Estimated by a model fitted to DFT

[estimated r²SCAN+rVV10] Pnnm RuAs2(010) on F-43m ZrCoBi(110): work of separation W_sep = 1.93 J m-2
[estimated r²SCAN+rVV10] hexagonal Ti2AlN(0001)/cubic PrCd(110) stack: work of separation W_sep = 2.79 J m-2
[estimated r²SCAN+rVV10] Pm-3m BaMoO3(100) on I4/mmm NbPd3(001): work of separation W_sep = 3.42 J m-2
[estimated r²SCAN+rVV10] cubic NdSe(100)/cubic NbIr3(110) stack: work of separation W_sep = 2.96 J m-2
[estimated r²SCAN+rVV10] interface between Re(0001) and Ta-terminated TaN(0001) (ε-TaN type) (remark: this method has passed no lab check, and failed one on pairs that react): work of separation W_sep = 6.02 J m-2
[estimated r²SCAN+rVV10] cubic SrPd2(111)/cubic AgCl(100) stack (remark: this method failed a lab check: work of separation): work of separation W_sep = 1.48 J m-2
[estimated r²SCAN+rVV10] orthorhombic NiSi(001)/tetragonal FePt(001) stack: work of separation W_sep = 4.71 J m-2
[estimated r²SCAN+rVV10] Cmcm SrSn(001) on Fm-3m GdSb(100): work of separation W_sep = 1.06 J m-2
[estimated r²SCAN+rVV10] hexagonal WN(10-10)/hexagonal TaB2(10-12) stack: work of separation W_sep = 2.34 J m-2
[estimated r²SCAN+rVV10] hexagonal WC(10-10)/orthorhombic Ni2Ge(101) stack: work of separation W_sep = 3.53 J m-2
[estimated r²SCAN+rVV10] Pm-3m Cu3Au(110) on Cmce Ga(111): work of separation W_sep = 2.51 J m-2
[estimated r²SCAN+rVV10] cubic Co2FeSi(111)/cubic Ti3InN(111) stack: work of separation W_sep = 4.5 J m-2
[estimated r²SCAN+rVV10] Fm-3m K2Te(110) on P63/mmc Al5C3N(0001): work of separation W_sep = 0.38 J m-2
[estimated r²SCAN+rVV10] cubic RhSi(111)/rhombohedral MoS2(0001) stack (remark: this method failed a lab check: work of separation): work of separation W_sep = 1.25 J m-2
[estimated r²SCAN+rVV10] hexagonal NbB2(0001)/tetragonal Ta4N5(100) stack: work of separation W_sep = 3.86 J m-2
[estimated r²SCAN+rVV10] trigonal SiO2(01-11)/tetragonal Ba2ZrS4(001) stack: work of separation W_sep = 1.46 J m-2